Estimates, from a fitted model

compound | ML-estimated band gap [eV]
Ba0.808Ca0.202Sn1.01Fe0.01Si0.98O5 is 4.02
Zr0.99Nb0.01Se2 (P-3m1, trigonal) is 1.07
Cs3 Nb1 O13 W3 is 3.36
Te0.46Se0.54 is 1.03
Fe1 Mn1 S1 Se1 is 1.53
Co2.77Al0.23O4 is 1.65
Tl0.23Sn2.77O4 is 2.44
AgSb0.8As0.2S2 is 1.76
Cl15 Cs2 In3 Te1 is 3.48
O12 Sc4 Zr3 is 5.20
Cd1 Sb2 Sn1 is 0.09
Cd3Bi2O6 is 2.56
SrSnSe3 is 1.32
BaTe0.97S0.03 is 3.23
Cs1 O8 Sb1 Se2 is 4.03
Cd3 Co4 O9 is 1.41
Ag1 F11 K1 Zr2 is 2.70
Sb0.3SRu0.7F is 1.47
LaIn2RhO6 is 1.82
CdSe0.48O0.52 is 1.48
Pr1 Te3 Yb1 is 0.79
Gd1 K1 S3 Zn1 is 3.56
K2Cd0.2Ca0.8Se2O6 is 4.91
Ag1 Sc3 Se7 Sn1 is 1.15
Al1 Cd1 In1 Se4 is 2.41
Sr2Lu0.08Cr0.92ReO6 (Fm-3m, cubic) is 0.20
ScCu0.94Ag0.06Se2 is 1.29
Pnma Y2HfTe5 is 0.36
H1 O2 Yb1 (Pa-3, cubic) is 4.60
Li0.95K0.05AsSe2 is 1.24
SnH6Al2Te is 2.62
Ge0.19PPb0.81 is 0.54